Estimates, from a fitted model

# ML-estimated energy gap [eV]; ML-estimated volume per atom [Å³]; ML-estimated compression modulus [gigapascals]; ML-estimated Debye temperature [K]; ML-estimated high-frequency dielectric constant
K1 O6 Sc1 Te2: 4.1 16.53 37.0 280 3.60
Hf1 O6 Rb2 Te1: 3.7 13.74 145 490 3.70
GaAuS2: 2.3 20.9 63 220 7.0
Cs3Al2As3: 1.5 33.5 19.8 150 6.1
Ba2 Cd1 Mn3 O18 W4: 2.7 13.20 100 330 4.38
Al1 O7 V1 W1: 3.0 14.30 58 400 3.57
NaNbTeO6: 3.3 12.82 80 410 3.88
Cd0.85Hg0.15Te: 0.9 33.5 40.4 150 7.9
Cr2 N3 Sb1: 0.9 11.02 175 560 12.4
O12 Rb2 Te4 Zn3: 4.0 17.70 29.3 230 3.33
Sr5Au3O9F: 2.3 15.25 99 310 4.29
Cs1 Fe1 Hg1 Se3: 1.2 30.7 20.4 140 6.1
Ba2 Ge1 Hf1 O6: 5.0 13.55 173 490 4.19
SBr0.1I1.9O6: 2.8 16.51 25.2 210 4.11
Zn0.98Cd0.02Te (space group F-43m, No. 216): 2.3 28.2 49.8 220 7.3
Br1 Ca2 Fe1 O3: 2.2 15.35 78 360 4.16
Li1.6Na0.4HfTeO6 (space group R3, No. 146): 4.1 10.98 125 510 3.65
Ca3.35Nd0.033Pr0.627Bi3: 0.29 31.9 40.6 190 12.8
Ca2 Mg1 O3: 6.8 12.34 122 690 3.34
Rb2Li0.97Tl0.03NbS4: 3.0 28.6 18.2 180 3.81
Cd1.8Zn1.2As2 (space group I41/acd, No. 142): 0.47 22.8 59 210 15.5
Cd0.01Be0.99O: 9.6 7.06 215 1200 2.91
Al1 Mg1 S7 Tm3: 3.0 20.7 75 300 5.7
AsOsTe0.95Al0.05: 0.66 19.56 133 330 17.0